Approximate values: calculated results with some random noise added.

Note that the approximate r2SCAN E_rel (lowest found at r = 3.65 Å, q = -1, zero at the nearest pair) for substitutional Mg on the Ga site next to substitutional S on the O site in β-Ga₂O₃ (C2/m) is -0.33 eV.
For substitutional C on the O site next to substitutional Ti on the Zr site in baddeleyite (ZrO₂), we find the approximate r2SCAN E_rel (lowest found at r = 4.27 Å, q = -2, zero at the nearest pair) to be 0.6 eV.
Note on S on As's site next to S on As's site in CuAu-I ordered InGaAs2 (P-4m2, an ordered alloy): E_rel (lowest found at r = 5.92 Å, q = +2, zero at the nearest pair) with approximate r2SCAN is about 0.12 eV.
We consider substitutional C on the O site next to substitutional Sc on the Zr site in m-ZrO₂, for which the approximate r2SCAN E_rel (lowest found at r = 4.4 Å, q = -3, zero at the nearest pair) is about -0.42 eV.
Method: approximate r2SCAN; property: E_rel (lowest found at r = 4.56 Å, q = +1, zero at the nearest pair); structure: Cu on Zn's site next to Si on Zn's site in wurtzite ZnO (P63mc); value: about 0.3 eV.
We report the approximate r2SCAN E_rel (lowest found at r = 4.36 Å, q = +2, zero at the nearest pair) for substitutional S on the C site next to a C monovacancy in 4H-SiC (P6₃mc) as about 1.13 eV.
Modelling substitutional F on the O site next to substitutional Si on the Sc site in cubic Sc₂O₃ (Ia3̄) with approximate r2SCAN, one finds that the E_rel (lowest found at r = 4.16 Å, q = +2, zero at the nearest pair) is 0.49 eV.
The predicted E_rel (lowest found at r = 4.37 Å, q = -1, zero at the nearest pair) for substitutional Ga on the Al site next to substitutional Mg on the Al site in AlN, using approximate r2SCAN, is about 0.0 eV.
If you need the E_rel (lowest found at r = 3.74 Å, q = -2, zero at the nearest pair) for C on N's site next to Mg on Ga's site in wurtzite GaN (P63mc), approximate r2SCAN gives -0.86 eV.
With exchange and correlation described by approximate r2SCAN, the E_rel (lowest found at r = 3.74 Å, q = 0, zero at the nearest pair) for substitutional F on the N site next to substitutional Li on the Ga site in GaN is about 1.34 eV.
For O on N's site next to Sc on Ga's site in wurtzite GaN (P63mc), the E_rel (lowest found at r = 4.54 Å, q = +1, zero at the nearest pair) expected from approximate r2SCAN is about 0.25 eV.
Entry for substitutional La on the Hf site next to substitutional N on the O site in ordered Hf₀.₅Zr₀.₅O₂ (Pc, atomically ordered alloy): approximate r2SCAN E_rel (lowest found at r = 4.02 Å, q = -2, zero at the nearest pair) = about -0.2 eV.
Within approximate r2SCAN, the E_rel (lowest found at r = 3.23 Å, q = +1, zero at the nearest pair) for substitutional B on the Ga site next to substitutional S on the N site in GaN comes to 1.1 eV.
The entry for substitutional Al on the Zn site next to substitutional N on the O site in InGaZnO₄ (P2/m, atomically ordered alloy) records the approximate r2SCAN E_rel (lowest found at r = 3.79 Å, q = 0, zero at the nearest pair) as about 0.69 eV.
If approximate r2SCAN is used for substitutional N on the C site next to a C monovacancy in 3C-SiC (F4̄3m), the resulting E_rel (lowest found at r = 4.36 Å, q = +1, zero at the nearest pair) is 0.2 eV.
The approximate r2SCAN result for the E_rel (lowest found at r = 4.22 Å, q = +2, zero at the nearest pair) of substitutional F on the O site next to substitutional Hf on the Y site in cubic Y₂O₃ is about -0.1 eV.
